Rough figures, taken from calculations and perturbed at random

Ge migration by the interstitial mechanism in SiC (space group P63mc) (4H, charge 0) was studied in approximate r2SCAN, where its energy barrier for migration within the (0 0 1) plane equals 2.41 eV.